Calculated results with some random noise added

approximate DFT-HSE06 predicts that the S–Mg complex (S<sub>O</sub>–Mg<sub>Hf</sub>) in monoclinic hafnium oxide (#14) (remark: Mg_Hf–S_O(+4) may not be converged) has a complex binding energy (energy released on pairing) for Mg<sub>Hf</sub><sup>×</sup> + S<sub>O</sub><sup>••••</sup> -> (Mg<sub>Hf</sub>-S<sub>O</sub>)<sup>••••</sup> of 3.71 eV. approximate DFT-HSE06 gives the Ga–B complex (Ga<sub>Si</sub>–B<sub>Si</sub>) in 4H-silicon carbide a complex binding energy (energy released on pairing) for B<sub>Si</sub>′ + Ga<sub>Si</sub>′ -> (B<sub>Si</sub>-Ga<sub>Si</sub>)′′ of -0.43 eV. approximate DFT-HSE06 gives Ca on Ga's site next to Sc on Ga's site in wurtzite GaN (P63mc) a complex binding energy (energy released on pairing) for Ca<sub>Ga</sub>′ + Sc<sub>Ga</sub><sup>×</sup> -> (Ca<sub>Ga</sub>-Sc<sub>Ga</sub>)′ of 0.13 eV. approximate DFT-HSE06 predicts that the Ti–Hf complex (Ti<sub>Al</sub>–Hf<sub>Al</sub>) in aluminum nitride (AlN) has a complex binding energy (energy released on pairing) for Hf<sub>Al</sub><sup>×</sup> + Ti<sub>Al</sub><sup>×</sup> -> (Hf<sub>Al</sub>-Ti<sub>Al</sub>)<sup>×</sup> of 0.86 eV.